Task: estimate the ML-r²SCAN+U result for VCo2O4 in C2/c.
Answer: hole mass 3.9 m_e

Task: estimate the ML-r²SCAN result for Zr₂N₂Te in Immm.
Answer: hole mass 0.39 m_e

Q: What does ML-r²SCAN+U give for ordered Ti₀.₅Hf₀.₅AsO₃ in P1?
A: The hole mass is 3.3 m_e.

Task: estimate the ML-r²SCAN+rVV10 result for ordered Sr₀.₈Ca₀.₂Se in I4/mmm.
Answer: hole mass 0.84 m_e

Q: What does ML-r²SCAN+rVV10 give for C₁₀H₈BrClO₂ in P1̄?
A: The hole mass is 7.2 m_e.

Task: estimate the ML-r²SCAN+rVV10 result for Ga₂Te₃ in P4₂/n.
Answer: hole mass 0.66 m_e

Q: What does ML-r²SCAN give for BaZnSnF6 in P3?
A: The hole mass is 3.5 m_e.

Task: estimate the ML-r²SCAN+U result for PVO₃ in R3̄.
Answer: hole mass 11.3 m_e

Task: estimate the ML-r²SCAN+rVV10 result for C26H28N6O4S2 in P-1.
Answer: hole mass 9.9 m_e

Q: What does ML-r²SCAN give for NaLi₃SiO₄ in P1̄?
A: The hole mass is 7.5 m_e.

Task: estimate the ML-r²SCAN+U+rVV10 result for OsHfCl6 in R3m.
Answer: hole mass 5.9 m_e

Task: estimate the ML-r²SCAN result for LiCaAsO4 in P31c.
Answer: hole mass 5.2 m_e